Estimates, from a fitted model

For each compound: ML-estimated bulk modulus [gigapascals]; ML-estimated volume per atom [Å³]; ML-estimated thermal conductivity κ [W/(m K)]; ML-estimated Debye temperature θ_D [kelvin]
orthorhombic Zn$_2$H$_2$CO$_5$ (Imm2, #44) is 61, 10.19, 1.98, 385
BeAl$_2$H$_8$ is 14, 11.70, 7.9, 466
monoclinic Fe$_{1.45}$Bi$_{3.55}$S$_7$ (C2/m, #12) is 40, 23.5, 1.11, 205
Os$_{0.95}$Ni$_{0.05}$ is 400, 13.95, 75, 466
CeAl$_5$Ag is 80, 19.39, 27.4, 361
LiSrP is 46, 22.0, 3.54, 384
Na4Sn24 is 40, 29.0, 17.5, 175
As$_4$Se$_{10}$ is 14, 27.0, 1.33, 159
cubic Tb$_2$Zr$_2$O$_7$ (Fd$\bar{3}$m, #227) is 170, 13.25, 1.94, 520
PrFe$_{2.5}$Ge$_{0.5}$Te is 80, 18.89, 4.82, 269
TbPPt is 130, 18.79, 12.5, 267
Nd$_3$Tm$_4$Sc$_3$Si$_4$O$_{23}$ is 150, 12.57, 2.13, 474
Zr5Ru3 is 150, 18.80, 22.3, 299
Ga6Pt2Se7S6 is 37, 22.6, 2.29, 230
cubic Cd$_{0.81}$Be$_{0.19}$Te (F$\bar{4}$3m, #216) is 45, 31.0, 1.83, 174
H$_2$Ni$_2$(SO$_4$)$_3$ is 55, 10.57, 3.59, 467
IrFeO$_4$ is 260, 10.37, 19.6, 491
DyO$_8$P$_2$Y is 140, 12.09, 6.4, 514
Ti$_3$Ge is 120, 16.29, 12.5, 375
Tl$_2$Cu$_3$Rh$_2$Se$_4$O$_{15}$ is 48, 14.18, 1.61, 271
BaYbSi4N7 is 180, 11.81, 9.1, 628
NiLi2 is 40, 13.75, 72, 347
Ni0.94Pd0.06 (Fm-3m) is 190, 11.17, 144, 443
Nb$_2$Mn$_3$O$_8$ is 150, 11.61, 2.69, 462